Estimates, from a fitted model

Columns: ML-estimated melting point [K]; ML-estimated Debye characteristic temperature [K]; ML-estimated atomic volume [Å³]
SnTiCl₆: 530 200 26
BrCl: 220 130 31
NbBr2: 1200 180 26
AlGaCoSe4: 1300 250 23
CdSiAg8S7: 1100 170 20
GaCr₂K₃Br₆Cl₆: 680 160 29
F: 78 160 15.2
Cs3BiBr6: 870 110 42
Ga₄NdLiSe₈: 1200 230 24
SnAg₂I₄: 600 110 35
ClF: 180 170 20
CdBrF: 960 200 20
NCl₃: 190 160 25
NaCd13: 600 190 22
AuZnSr: 1000 180 24
ClO: 160 150 21
Ru₂Dy₂O₇: 2000 470 11.9
Yb2Rh: 1100 150 24
Nb₀.₉₅Ta₀.₀₅B₂: 3300 830 9.0
AlLu₂I₉: 830 110 41
HfTi2BeTe6S: 1400 200 25
Mg2Rh: 1200 350 17.1
SnIn₂Ag₂Se₆: 990 170 27
Pd₂Zr: 1800 240 16.8
P₂Sn₃: 780 260 23
K3AsF8: 750 250 15.2
Sn₃Co₂Sr₄: 1300 210 29
Pd₂Li: 1400 290 15.1
RhBr3: 730 160 26
Na₃PS₃: 900 280 22
Ho1.2Y1.8Mg0.5SiS7 (P63): 1500 330 21
PF₃: 180 160 17.5